Values estimated by a neural network for real and hypothetical materials (not simulated directly).

ML-r²SCAN on a learned potential's paths predicts that migration of the carbon vacancy in CInO3 (P63cm) (ion charge: 3, path: the easiest) has an activation barrier for hopping of 2.13 eV.
ML-r²SCAN on a learned potential's paths predicts that interstitial palladium diffusion in Pd2P (palladium phosphide) (Pnnm) (path: the easiest) has an activation barrier for hopping of 0.30 eV.